Surrogate-model predictions

1. rhombohedral perovskite AlLaO3, B-Li pair (B_Al–Li_La): ML-predicted HSE06 hybrid DFT binding energy of the complex (B_Al• + Li_La× ⇌ (B_Al–Li_La)•, positive means attraction) 0.86 eV